Ag–Ca–In–Se glass (31 at.% Ag, 14 at.% Ca, 13 at.% In and 42 at.% Se); ML-r2SCAN+rVV10 (remark: a learned potential made the glass); elastic modulus 39.9 GPa
glassy Co–Fe–Zr–P (46 at.% Co, 18 at.% Fe, 9 at.% Zr and 27 at.% P); ML-DFT (r2SCAN) (remark: a learned potential made the glass; the modulus is about 15% above a fully relaxed glass's); elastic modulus 164 GPa
Sb–Se–S glass (25 at.% Sb, 40 at.% Se and 35 at.% S); ML-r2SCAN+rVV10 (remark: a learned potential made the glass); elastic modulus 17.4 GPa
P0.71In0.29Ox glass; ML-r2SCAN+rVV10 (remark: a learned potential made the glass); elastic modulus 57 GPa
amorphous La41Zr39Hf20 oxide; ML-r2SCAN+rVV10 (remark: a learned potential made the glass); elastic modulus 109 GPa
silicon-nitrogen glass (74 at.% Si and 26 at.% N, 2.362 g/cc); ML-r2SCAN+rVV10 (remark: a learned potential made the glass); elastic modulus 134 GPa
amorphous Ta95Fe5 oxynitride with 20% N; ML-r2SCAN+rVV10 (remark: a learned potential made the glass); elastic modulus 114 GPa
Ta0.46Bi0.34Ti0.2Ox glass; ML-r2SCAN+rVV10 (remark: a learned potential made the glass); elastic modulus 78 GPa
amorphous Si85Co12C3 at 2.445 g/cm³; ML-r2SCAN+rVV10 (remark: a learned potential made the glass); elastic modulus 131 GPa
In0.6Si0.29Zn0.08Te0.03Ox glass; ML-r2SCAN+rVV10 (remark: a learned potential made the glass); elastic modulus 91 GPa
P0.48Si0.37Sr0.15Ox glass; ML-r2SCAN+rVV10 (remark: a learned potential made the glass); elastic modulus 50.6 GPa
amorphous Si52P25Mg13Au10 oxide; ML-r2SCAN+rVV10 (remark: a learned potential made the glass); elastic modulus 60 GPa